Estimated by a model fitted to DFT

| crystal | theory | remark | result |
|---|---|---|---|
| Ir2P (100) on YbHg (110) | estimated r²SCAN+rVV10 | - | interface separation energy 3.59 J/m² |
| VTc (100) on V3Si (100) | estimated r²SCAN+rVV10 | - | interface separation energy 5.26 J/m² |
| SrHg (110) on CuInS2 (103) | estimated r²SCAN+rVV10 | this method failed a lab check: work of separation | interface separation energy 1.86 J/m² |
| Fm-3m Al(100) on R-3m KNdS2(0001) | estimated r²SCAN+rVV10 | this method failed a lab check: work of separation | interface separation energy 0.27 J/m² |
| P42/mnm IrO2(110) on R-3m Ti8C5(01-12) | estimated r²SCAN+rVV10 | - | interface separation energy 5.16 J/m² |
| P4/nmm TaMoN(001) on Cmcm ScGe(111) | estimated r²SCAN+rVV10 | - | interface separation energy 1.37 J/m² |
| ScPd3 (111) on MgAg (111) | estimated r²SCAN+rVV10 | - | interface separation energy 2.54 J/m² |
| P42/mnm IrO2(100) on P6/mmm TiB2(10-11) | estimated r²SCAN+rVV10 | - | interface separation energy 3.63 J/m² |
| In (110) on CaZnF4 (001) | estimated r²SCAN+rVV10 | this method failed a lab check: work of separation | interface separation energy 0.28 J/m² |
| Rh2P (110) on MnS (100) | estimated r²SCAN+rVV10 | this method failed a lab check: work of separation | interface separation energy 1.3 J/m² |
| PdSi (011) on IrO2 (101) | estimated r²SCAN+rVV10 | - | interface separation energy 2.82 J/m² |
| Sr(111) on TiO2-ended BaTiO3(001) (cubic perovskite structure) | estimated r²SCAN+rVV10 | this method failed a lab check: a work of adhesion's change between two substrates | work of interfacial separation per unit area 2.35 J/m² |